Estimates, from a fitted model

For AsNiS₁₀Ta₂Tl₃, the room-temperature ML-estimated bandgap is 1.20 eV.
Specification: ML-estimated band gap of BaCuTe0.85O0.15F, 1.93 eV
Similarly, the ML-estimated band gap energy of BiO₄Y₂ is 2.2 eV.
The standard ML-estimated band gap of Li0.19Na0.81AlSe2 is 3.11 eV.
Datasheet — HgK₂Se₈Sn₃
ML-estimated band gap E_g ........ 1.4 eV
# room-temperature ML-estimated energy gap for MnP₃RbS₆
value = '2.23 eV'